## WNbCsN₄ (P3̄m1)
ML-r2SCAN+rVV10 results
ΔH_f: -0.77 eV/atom

## PtTe₂/ML WSSe (S side down) contact
ML-r2SCAN+rVV10 results
energy per unit area to separate the interface into unrelaxed slabs: 0.29 J m-2